Crystal & Symmetry & Case & Method & Remark & Result \\
\hline
Co49Fe23Zr21Ta7 glass & - & - & ML-r2SCAN & a learned potential made the glass; the modulus is about 15% above a fully relaxed glass's & Young's modulus 130 GPa \\
Bi7Ta3O18 & P1, triclinic & interstitial nickel (Ni_i) & an ML model of the study of a defect (r2SCAN, against HSE06's band edges, with one trapped carrier's self-interaction removed) & further charges may be stable & defect's formation energy in mid-gap, under the growth that favours it 0.93 eV \\